Machine-learning estimates, not calculations

formula & theory & remark & W_sep [J/m^2] \\
\hline
fcc Al(111) on D0a TaNi3(100) & surrogate r²SCAN+rVV10 & - & 3.88 \\
P-6m2 WN(10-10) on I4/mmm NbPd3(112) & surrogate r²SCAN+rVV10 & - & 2.3 \\
P42/mnm CrO2(110) on Im-3 IrAs3(110) & surrogate r²SCAN+rVV10 & this method failed a lab check: work of separation & 1.5 \\
fcc Au(111) on orthorhombic AgCuS(001) & surrogate r²SCAN+rVV10 & this method failed a lab check: work of separation & 1.76 \\